# Learned estimates of DFT results

ML-r2SCAN with HSE06's shift gives glassy Se-Ga (10 at.% Ga, balance Se) (remark: a learned potential made the glass; this method failed a lab check) a predicted Tauc optical gap of 1.35 eV.
ML-r2SCAN meta-GGA predicts that Al$_3$AgLa$_3$Ge$_2$ (space group P$\bar{6}$2m, #189) has a K$_0$ of 70 GPa.
ML-r2SCAN+rVV10 gives CaCsI$_2$Br (space group P4/mmm, #123) a formation energy of -1.98 eV/atom.
ML-r2SCAN meta-GGA gives Cd21La6O26 (space group Immm) a K$_0$ of 111 GPa.
ML-r2SCAN meta-GGA gives Ga$_4$Au$_3$PdSr$_2$ (space group P$\bar{4}$m2, #115) a K$_0$ of 80 GPa.
ML-r2SCAN meta-GGA gives V$_2$GaTe$_4$ (space group C2/m, #12) a formation energy of -0.43 eV/atom.
ML-r2SCAN+rVV10 with HSE06 band edges gives $\mathrm{As_{Te}}$ in ZnCdTe$_2$ (space group P3m1, #156) (at the chemical potential limit most favorable to the defect) (remark: further charges may be stable) a defect formation energy E^f for a mid-gap Fermi level of 0.22 eV.
ML-r2SCAN meta-GGA predicts that Cu4NiZnGe2O8 (space group P2) has a predicted bandgap energy of 0.74 eV.
ML-r2SCAN+U and HSE06 predicts that Cu2NiF8 (space group Pbcn) has a static k value of 6.36.
ML-G0W0 with spin-orbit coupling gives Ga$_2$ZnSrS$_5$ (space group P1, #1) a predicted bandgap energy of 4.01 eV.
ML-r2SCAN+rVV10 predicts that CuNb$_2$O$_6$ (space group Pbca, #61) has a predicted bandgap energy of 1.28 eV.
ML-r2SCAN meta-GGA predicts that ZnCrTi$_2$ (space group I4/m, #87) has an elastic shear modulus of 50 GPa.
ML-r2SCAN meta-GGA gives the ScAl$_3$/GaAs(110) metal-semiconductor junction an interfacial energy per unit area (γ$_{int}$) of 0.54 J m-2.
ML-r2SCAN+rVV10 predicts that a two-layer CuC$_2$Se$_2$O$_6$F$_6$ slab (remark: this method failed a lab check) has a work of adhesion (W$_{ad}$) of 0.202 J m-2.
ML-r2SCAN with HSE06 band edges predicts that the MgCu$_2$/6H-SiC(0001) metal-semiconductor junction (remark: this method failed a lab check) has a φ$_{Bn}$ of 1.31 eV.
ML-r2SCAN meta-GGA predicts that a neutral Zr vacancy in Zr7Ag3Se9 (space group R-3) (Zr-rich) has a formation energy E$_f$ of 1.01 eV.
ML-r2SCAN+rVV10 with HSE06 band edges gives $\mathrm{F_{S}}$ in PaLa$_2$K$_2$S$_6$ (space group C2/m, #12) (remark: further charges may be stable) an ε(0/+) − E$_v$ of 1.66 eV.
ML-r2SCAN+rVV10 predicts that C$_{14}$H$_{17}$TaO$_3$S (space group P2$_1$, #4) has a predicted bandgap energy of 3.11 eV.
ML-r2SCAN+rVV10 with HSE06 band edges predicts that the hexagonal MoP(0001)/tetragonal AgGaS$_2$(101) contact (remark: this method failed a lab check) has a φ$_{Bn}$ of 0.84 eV.
ML-r2SCAN meta-GGA gives a solid solution of phosphorus in palladium at a temperature of 450 K a Gibbs energy of GB segregation of -1.34 eV.
ML-r2SCAN+rVV10 gives S$_8$H$_6$AgCl$_6$Gd$_4$P (space group Fdd2, #43) a m$_h$* of 6.1 mₑ.
ML-DD-RSH-CAM predicts that $\mathrm{Ba_{Cr}}$ in SnCr$_2$BaS$_5$ (space group P2$_1$/c, #14) (remark: further charges may be stable) has an ε(0/+) − E$_v$ of 0.62 eV.
ML-r2SCAN meta-GGA predicts that the largely disordered PbTi/HfO$_2$ interface, interfacial oxygen 4.5 nm⁻² (remark: a learned potential made the glass; this method failed a lab check) has an effective workfunction Φ$_{eff}$ of 3.90 eV.
ML-r2SCAN+U predicts that CoNiKF$_6$ (space group Imma, #74) has an electron effective mass of 9.3 mₑ.